Properties predicted by machine learning for real and hypothetical materials (not simulated directly):

When the junction between Ge and GaP$_{1-x}$Sb$_x$ (x = 0.5), coherently strained to (001)-oriented GaAs is calculated with ML-HSE06 + SOC (remark: this method failed a lab check), the CBO (second layer relative to the first layer) is 0.28 eV. When glassy 84SiO$_2$–16ZrO$_2$ (mol%) is calculated with ML-r2SCAN (remark: a learned potential made the glass), the ε(0) is 5.02.